Estimates from a network trained on simulations (not calculations)

We ran ML-r²SCAN+U on monoclinic Fe2PO4 (Cm) and found that its hole effective mass mp* is 12.1 m₀.
We ran ML-DFT (r2SCAN) on tetragonal Rb2ZnF5 (P4/mmm) and found that its hole effective mass mp* is 2.20 m₀.